Estimated by a model fitted to DFT

* cubic NdCd(100) on a cubic ThO2(110) substrate: estimated r2SCAN+rVV10 (remark: this method failed a lab check: work of separation) ideal work of separation 1.8 J/m^2
* Cr(110)/Ta2B(101): estimated r2SCAN+rVV10 (remark: this method has passed no lab check, and failed one on pairs that react) ideal work of separation 4.3 J/m^2
* orthorhombic Ru2Si(001) on a tetragonal Ba4Sb2O(001) substrate: estimated r2SCAN+rVV10 (remark: this method failed a lab check: work of separation) ideal work of separation 1.6 J/m^2
* orthorhombic BiF3(100) on a cubic Ar(111) substrate: estimated r2SCAN+rVV10 ideal work of separation 0.2 J/m^2
* cubic Co2MnGe(111) on a tetragonal AgGaSe2(101) substrate: estimated r2SCAN+rVV10 (remark: this method failed a lab check: work of separation) ideal work of separation 2 J/m^2
* P6/mmm TiB2(0001) on P63/mmc LiO(0001): estimated r2SCAN+rVV10 (remark: this method failed a lab check: work of separation) ideal work of separation 10.4 J/m^2
* hexagonal Ti3AlC2(0001) on a trigonal IrGe4(0001) substrate: estimated r2SCAN+rVV10 ideal work of separation 4.2 J/m^2
* cubic TbHg(110) on a tetragonal HfSiO4(101) substrate: estimated r2SCAN+rVV10 (remark: this method failed a lab check: work of separation) ideal work of separation 2 J/m^2